Approximate values from a learned model for materials that may not exist:

Calculations on single-layer ZrS2 in contact with Pd(110) with ML-r2SCAN+rVV10 with HSE06 band edges (remark: this method failed a lab check) yield an electron injection barrier of 0.61 eV. With ML-r²SCAN, we obtain for Au8Cu2Hf in C2/m, no. 12 a plasma frequency of 4.32 eV. With ML-r2SCAN with hybrid band edges, we obtain for single-layer MoTe2 with an a-Nb2O5 overlayer (remark: a learned potential made the glass; this method failed a lab check) an electron barrier height of -0.29 eV. Calculations on SrVO3 on AlGaAs2(001) with ML-r2SCAN with HSE06 band edges (remark: this method failed a lab check) yield an electron injection barrier of 1.30 eV. Calculations on amorphous W56Mg26Si11Ba7 oxynitride with 16% N with ML-r2SCAN+rVV10 (remark: a learned potential made the glass) yield a density of 5.68 g cm⁻³. Calculations on LaRhWO6 in C2/m with ML-r2SCAN+U+rVV10 yield a modulus of rigidity (G) of 49 GPa. With ML-r²SCAN, we obtain for a CuNiSi2Ti2(121) slab in Pmc21, no. 26 a surface energy per unit area of 2.07 J/m2. Calculations on Fm-3m ScAs(100) on P63/mmc AuSn(0001) with ML-r2SCAN+rVV10 (remark: this method failed a lab check) yield a work of separation of 1.33 J/m2.